Estimated by a model fitted to DFT

3C-SiC, complex of a Be_C substitution and I substituting for C by surrogate HSE06 -> binding energy at E_F = mid-gap 2.5 eV
polar orthorhombic HfO2, Si_Hf substitution paired with an extra, interstitial Cu atom by ML-predicted HSE06 -> binding energy (positive if they attract) (Fermi level at the host's own trapped hole's level) 0.71 eV
litharge-type SnO, interstitially diffusing Hf, q = +4 by estimated r2SCAN -> migration energy 1.38 eV
Hf0.5Zr0.5O2 in hafnia's polar orthorhombic form, with Hf and Zr in alternate (001) planes, Ta_Hf-W_Hf pair by estimated HSE06 (remark: shallow levels aren't counted) -> transition level for -1/-2 relative to the VBM 4.9 eV
alpha-Al2O3, bromine replacing an oxygen atom paired with zirconium on the aluminum site by ML-estimated HSE06 -> fixed-charge binding energy (q = +3) -0.58 eV
bixbyite Y2O3, H_i-N_i complex by ML-estimated HSE06 (remark: shallow levels aren't counted) -> energy of the 0/-1 transition above the valence band top 3.58 eV
quartz-type GeO2, interstitial vanadium atom next to scandium substituting for germanium by estimated HSE06 -> binding energy (positive if they attract) (between neutral defects) 4.51 eV
diamond cubic Si, complex of an Ag_Si substitution and platinum replacing a silicon atom by surrogate HSE06 -> equilibrium binding energy at the valence band's top 1.25 eV
Ga2O3 [C2/m], vanadium migration by the interstitial mechanism, β-phase, charge +4 by estimated DFT-r2SCAN -> migration barrier 1.02 eV
hexagonal La2O3 [P-3m1], nearest-neighbour pair of an extra Fe atom between lattice sites and P on the La sublattice by ML-HSE06 (remark: shallow levels aren't counted) -> E(+3/+2) − E_VBM 2.91 eV
monoclinic ZrO2 [P21/c], Cl on O's site next to Zn on Zr's site by estimated HSE06 -> reaction energy gain for Cl_O(+3) + Zn_Zr(0) → Cl_O–Zn_Zr(+3) 1.94 eV
alpha-quartz SiO2 [P3221], nearest-neighbour configuration of a single B atom replacing Si and substitutional Ag on the Si site by ML-HSE06 (remark: shallow levels aren't counted) -> transition level above valence band (0/-1) 1.69 eV
3C-GaP, Y_Ga-Na_i complex by ML-predicted HSE06 -> binding energy evaluated at mid-gap 0.13 eV
GaAs (gallium(III) arsenide), pair made of a vanadium interstitial defect and an As-on-Ga antisite by ML-DFT-HSE06 -> association energy (As_Ga^0 + vanadium_i^0 ⇌ (As_Ga-vanadium_i)^0, positive = bound) 1 eV
bixbyite In2O3, nearest-neighbor pair of interstitial Cu and Ga at an In site by surrogate HSE06 -> neutral-state association energy 0.39 eV
InGaZnO4 [P2/m], W on interstitial sites [+3], ordered crystalline by ML-r2SCAN -> rate-limiting migration barrier 1.21 eV